Estimates for ideal, clean interfaces

| Formula | Theory | Remark | Result |
|---|---|---|---|
| CuPd(110) in contact with TiO$_{2}$(101) (rutile type) | ML-r2SCAN+rVV10 | this method failed a lab check: a work of adhesion's change between two substrates | reversible work per unit area to separate the interface into two free surfaces 1.13 J/m^2 |
| tetragonal Ni$_{3}$P(110) deposited on η′-Cu$_{6}$Sn$_{5}$(001) | ML-r2SCAN+rVV10 | - | work per unit area to separate the interface into two free surfaces 2.2 J/m^2 |
| antiperovskite Ti$_{3}$InN(111) deposited on cubic Ge(111) | ML-r2SCAN+rVV10 | this method failed a lab check: work of separation | work per unit area to separate the interface into two free surfaces 2.64 J/m^2 |
| fcc Cu(100) deposited on rhombohedral CuRhO$_{2}$(10$\bar{1}$4) | ML-r2SCAN+rVV10 | this method failed a lab check: work of separation | work per unit area to separate the interface into two free surfaces 2.28 J/m^2 |
| monoclinic SrBi$_{2}$O$_{4}$(100) deposited on tetragonal CdSnAs$_{2}$(110) | ML-r2SCAN+rVV10 | - | work per unit area to separate the interface into two free surfaces 0.49 J/m^2 |
| half-Heusler VFeSb(110) deposited on orthorhombic Ca$_{2}$SnO$_{4}$(111) | ML-r2SCAN+rVV10 | - | work per unit area to separate the interface into two free surfaces 1.66 J/m^2 |
| cubic ScAl$_{3}$(100) deposited on cubic Na$_{2}$Se(111) | ML-r2SCAN+rVV10 | this method failed a lab check: work of separation | work per unit area to separate the interface into two free surfaces 0.49 J/m^2 |
| RuAl(110) in contact with TaN-terminated TaN(10$\bar{1}$1) (tungsten carbide type) | ML-r2SCAN+rVV10 | this method has passed no lab check, and failed one on pairs that react | reversible work per unit area to separate the interface into two free surfaces 3.82 J/m^2 |
| bcc Mo(100) deposited on cubic RhSi(100) | ML-r2SCAN+rVV10 | - | work per unit area to separate the interface into two free surfaces 4.2 J/m^2 |
| hexagonal Ru(10$\bar{1}$0) deposited on cubic TiRu(110) | ML-r2SCAN+rVV10 | - | work per unit area to separate the interface into two free surfaces 5.34 J/m^2 |
| hexagonal Re(0001) deposited on tetragonal GeO$_{2}$(100) | ML-r2SCAN+rVV10 | this method failed a lab check: work of separation | work per unit area to separate the interface into two free surfaces 1.75 J/m^2 |
| orthorhombic HfSi(210) deposited on CsCl-type YbIn(100) | ML-r2SCAN+rVV10 | - | work per unit area to separate the interface into two free surfaces 2.05 J/m^2 |
| Li(110) in contact with trigonal boria-structured B$_{2}$O$_{3}$(01$\bar{1}$1) | ML-r2SCAN+rVV10 | this method failed a lab check: a work of adhesion's change between two substrates | reversible work per unit area to separate the interface into two free surfaces 1 J/m^2 |
| Pnnm CuSe2(001) on I4/mcm Co2B(101) | ML-r2SCAN+rVV10 | - | work per unit area to separate the interface into two free surfaces 2.49 J/m^2 |
| tetragonal TiAl$_{3}$(001) deposited on cubic HfB$_{12}$(111) | ML-r2SCAN+rVV10 | - | work per unit area to separate the interface into two free surfaces 5.56 J/m^2 |
| Bi(0001) in contact with rock salt-structured VN(110) | ML-r2SCAN+rVV10 | this method has passed no lab check, and failed one on pairs that react | reversible work per unit area to separate the interface into two free surfaces 1.27 J/m^2 |